Estimated by a model fitted to DFT

Crystal  Method  Remark  Work of separation [J/m2]
TiAl(101) on ZnO(10−10) (wurtzite structure)  ML-predicted r2SCAN+rVV10  this method failed a lab check: a work of adhesion's change between two substrates  2.35
Ag(111) deposited on LaPO4(001)  ML-predicted r2SCAN+rVV10  this method failed a lab check: a work of adhesion's change between two substrates  0.59
Cu6Sn5(001) (C2/c)/Si3Ge(110) (P-4m2) [diamond structure (100)] interface  ML-predicted r2SCAN+rVV10  this method failed a lab check: work of separation  2.17
Be(0001) (P6_3/mmc)/Pd2Ge(10-10) (P-62m) interface  ML-predicted r2SCAN+rVV10  -  2.98
Ir3Si(110) (I4/mcm)/Ta2O5(110) (C2/c) interface  ML-predicted r2SCAN+rVV10  this method failed a lab check: work of separation  1.58
Nd(0001) (P6_3/mmc)/ZrSi2(001) (Cmcm) interface  ML-predicted r2SCAN+rVV10  -  2.64
ScPt3(110) (Pm-3m)/SrHg(111) (Pm-3m) interface  ML-predicted r2SCAN+rVV10  -  2.9
Fe3Al2Si4(010) (Cmcm)/ZrAl3(101) (I4/mmm) interface  ML-predicted r2SCAN+rVV10  -  3.08